# Neural-network predictions for real and hypothetical materials (not calculations)

In0.3125Al0.6875As0.1875Sb0.8125/In0.75Al0.25As0.5P0.5 interface, pseudomorphic on InAs(001)
functional: ML-HSE06 with spin–orbit coupling
remark: this method failed a lab check
band offset VBM(In0.3125Al0.6875As0.1875Sb0.8125) − VBM(In0.75Al0.25As0.5P0.5): 0.50 eV

ZnCdS (Zn content 31.25%)/SiGe (Ge content 87.5%) interface, pseudomorphic on GaAs(001)
functional: ML-HSE06 with spin–orbit coupling
remark: this method failed a lab check
band offset VBM(Zn0.3125Cd0.6875S) − VBM(Si0.125Ge0.875): -1.89 eV

Si0.9375Ge0.0625/MgS on Ge(001)
functional: ML-HSE06 with spin–orbit coupling
remark: this method failed a lab check
band offset VBM(Si0.9375Ge0.0625) − VBM(MgS): 2.25 eV

In0.1875Al0.125Ga0.6875As0.9375P0.0625/InGaAs (In content 75%) interface, pseudomorphic on In0.3625Ga0.6375As(110)
functional: ML-HSE06 with spin–orbit coupling
remark: this method failed a lab check
band offset VBM(In0.1875Al0.125Ga0.6875As0.9375P0.0625) − VBM(In0.75Ga0.25As): -0.21 eV

Al0.5625Ga0.4375As0.1875P0.8125/ZnSe interface, pseudomorphic on GaAs(001)
functional: ML-HSE06 with spin–orbit coupling
remark: this method failed a lab check
band offset VBM(Al0.5625Ga0.4375As0.1875P0.8125) − VBM(ZnSe): 0.39 eV

InGaSb (In content 6.25%)/AlPSb (Sb content 81.25%) interface, pseudomorphic on GaSb(110)
functional: ML-HSE06 with spin–orbit coupling
remark: this method failed a lab check
band offset VBM(In0.0625Ga0.9375Sb) − VBM(AlP0.1875Sb0.8125): 0.56 eV

In0.375Al0.625As/AlAs0.0625Sb0.9375 on InAs(001)
functional: ML-HSE06 with spin–orbit coupling
remark: this method failed a lab check
band offset VBM(In0.375Al0.625As) − VBM(AlAs0.0625Sb0.9375): -0.32 eV

SiGe (Ge content 25%)/GeSn (Sn content 9.375%) interface, pseudomorphic on Si(001)
functional: ML-HSE06 with spin–orbit coupling
remark: this method failed a lab check
band offset VBM(Si0.75Ge0.25) − VBM(Ge0.90625Sn0.09375): -1.01 eV

GaAs/InAlAs (In content 12.5%) interface, pseudomorphic on InP(110)
functional: ML-HSE06 with spin–orbit coupling
remark: this method failed a lab check
band offset VBM(GaAs) − VBM(In0.125Al0.875As): 0.50 eV

SiGe (Ge content 78.125%)/Al0.125Ga0.875As0.5P0.5 interface, pseudomorphic on Si0.71875Ge0.28125(001)
functional: ML-HSE06 with spin–orbit coupling
remark: this method failed a lab check
band offset VBM(Si0.21875Ge0.78125) − VBM(Al0.125Ga0.875As0.5P0.5): 0.72 eV

Al0.6875Ga0.3125As0.75Sb0.25/GaAs interface, pseudomorphic on GaSb(001)
functional: ML-HSE06 with spin–orbit coupling
remark: this method failed a lab check
band offset VBM(Al0.6875Ga0.3125As0.75Sb0.25) − VBM(GaAs): -0.23 eV

InSb/In0.5Al0.25Ga0.25Sb interface, pseudomorphic on CdS0.25Te0.75(001)
functional: ML-HSE06 with spin–orbit coupling
remark: this method failed a lab check
band offset VBM(InSb) − VBM(In0.5Al0.25Ga0.25Sb): 0.24 eV